{"formula": "Ru", "sg": "P63/mmc", "case": "dilute Rh solute", "xc": "ML-r2SCAN", "enthalpy of dissolution of the solute from its elemental form [eV]": 0.04}
{"formula": "Zn2CuAg5Au", "sg": "I4mm", "xc": "ML-r2SCAN", "ΔHf [eV atom⁻¹]": -0.03}
{"formula": "Mg₆Cu₂₂In intermetallic", "sg": "Fm3̄m, no. 225", "xc": "ML-r2SCAN", "estimated band gap Eg [eV]": 0.00}
{"formula": "PdFeF4", "sg": "C2/c", "case": "Fe and Pd on each other's sites, charge: 0", "xc": "ML-r2SCAN+U", "total energy change on exchanging the positions of two nearby atoms [eV]": 0.72}
{"formula": "amorphous As44Ti16Lu40", "xc": "ML-r2SCAN+rVV10", "remark": "a learned potential made the glass", "dens. [g/cm3]": 8.77}
{"formula": "Pb₁₅ZrS₄₈ (lead zirconium sulfide)", "sg": "P1, no. 1", "xc": "ML-r2SCAN+rVV10", "estimated band gap Eg [eV]": 0.95}
{"formula": "Y₈Al₃Ge₉ (yttrium aluminum germanide)", "sg": "C2/m, no. 12", "case": "(011) surface", "xc": "ML-r2SCAN+rVV10", "work function Φ [eV]": 3.79}
{"formula": "PdCoO₂/AlGaN₂(0001) metal-semiconductor junction", "xc": "ML-r2SCAN with HSE06 band edges", "remark": "this method failed a lab check", "n-SBH [eV]": 1.45}